Estimates only: a machine-learned model predicted what each named method would give, and no value below is a calculation or measurement. Some random noise has been added.

For Co at an interstitial site added to the dopant-decorated vacancy BeV in Si, ML-estimated HSE06 gives the interstitial detachment energy (cost of moving the added interstitial far from the cluster, all species neutral) as 3.7 eV.
Within the ML-estimated r2SCAN approximation, the relaxed separation energy per unit area for the CuPd(110)/PtCoO2(11-20) (delafossite structure) junction incorporating Cl impurities at 5.2e14 cm⁻² (remark: not checked against measurements) takes the value about 0.8 J/m².
For reference, the ML-estimated HSE06 binding energy (separated minus paired, all defects neutral) for the 1NN complex of a vacancy on the Ge sublattice with substitutional La on the Si site in SiGe is about 3.15 eV.
Entry for one S atom in an interstitial position at the interface of IrSi on SiGe(110) (remark: an idealized interface): ML-estimated r2SCAN segregation energy per dopant atom = -2.2 eV.
Using ML-estimated r2SCAN+rVV10, we find that the separation energy per unit area (after relaxation, impurity kept on the side that minimizes the energy) for Ru(0001) deposited over N at a coverage of 3/4 ML on SrO(110) (rock salt structure) (remark: this method failed a lab check: a work of adhesion's change between two substrates) is 1.3 J/m².
We report the ML-estimated r2SCAN interface segregation energy (referenced to the dopant inside the semiconductor, negative if the best interface site attracts it) for Hf on Si(001) with the B_i defect at the interface (remark: an idealized interface) as -4.8 eV.
In the case of an extra Sc atom between lattice sites at the interface that SiGe(001) forms with Hf5Ga3 (remark: an idealized interface), the dopant segregation energy (positive if the dopant prefers the semiconductor interior to every interface site) from ML-estimated r2SCAN is -2.4 eV.
As for SiGe, ordered as zinc blende (the real alloy is random) containing Hf substituting for Si and La substituting for Ge as nearest neighbours (remark: all defects neutral), the defect-pair binding energy with ML-estimated HSE06 comes out at 2.2 eV.
Applied to zircon, ZrSiO4 with interstitial N sitting right next to the Be-on-Si substitution, ML-estimated HSE06 gives the pair stabilization energy (energy saved by combining two neutral defects into a neutral complex) as 3.0 eV.
